Surrogate-model predictions

| Compound | Theory | Remark | Work of separation [J/m²] |
|---|---|---|---|
| P-3m1 Sc2C(0001) on P-6c2 BaTiSi3O9(0001) | surrogate r2SCAN+rVV10 | this method failed a lab check: work of separation | 2.42 |
| tetragonal TiGa<sub>3</sub>(112) grown on hexagonal ruthenium(10-11) | surrogate r2SCAN+rVV10 | - | 4.74 |